Surrogate-model predictions for known or invented materials (not calculations).

a Ta₃Au contact on BeTe(001) was studied in ML-r2SCAN with HSE06 band edges (remark: this method failed a lab check), where its electron barrier equals 2.0 eV.